Predictions of a model fitted to DFT for possibly hypothetical materials (not first-principles results).

At the ML-r²SCAN+rVV10, quasi-harmonic to first order level, La2O(SeO3)(SeO4) (C2/c) shows a mean linear thermal expansion at 300 K by r2SCAN of 12 10⁻⁶/K.

According to ML-r²SCAN+rVV10, averaged at 300 K, BaSrSc4Pd2O12 (C2/m) has a mean hole mass of 2.7 mₑ.

According to ML-r²SCAN+rVV10 with HSE06 band edges, the Sn(100)/ML PtTe₂ junction (remark: this method failed a lab check) has an electron barrier of 0.7 eV.

At the ML-r²SCAN+rVV10 level, C20H16PbN6O10 (P-1) shows a hole mass of 12 m_e.

At the ML-r²SCAN level, Ta₂NbO₃ (#123) shows a predicted band gap of 0.0 eV.

At the ML-r²SCAN level, Sr₂N₃ (#43) (remark: without LO-TO splitting) shows a highest zone-center phonon of 1571 cm-1.

At the ML-HSE level, BaSn₂S₃ (#11) shows an electronic permittivity of 7.5.

According to ML-r²SCAN with HSE06 band edges, Cl on O's site in Tb2Ti2O5S2 (I4/mmm) (in the growth that favours it most) (remark: further charges may be stable) has a formation energy with Fermi level in mid gap of 1.0 eV.